Machine-learning estimates, not calculations

According to ML-predicted HSE06, the Be_i-Na_i pair in polar orthorhombic HfO2 in Pca21 (remark: shallow levels aren't counted) has a ε(+3/+1) above the valence band maximum of 4.14 eV.
At the ML-estimated HSE06 level, the first-neighbour pair formed by one Al atom in place of a host Si atom and the N_i defect in 4H-SiC (remark: shallow levels aren't counted) shows a 0/-1 level relative to the VBM of 1.71 eV.
According to ML-estimated HSE06, the nearest-neighbour pair of interstitial K and Li occupying one Al site in wurtzite AlN (remark: shallow levels aren't counted) has a charge transition level (0/-1) below the conduction band minimum of 4.31 eV.
According to ML-estimated HSE06, a complex of Be substituting for In and a N_O substitution in bixbyite In2O3 (remark: shallow levels aren't counted) has a +2/+1 level, VBM-referenced of 2.01 eV.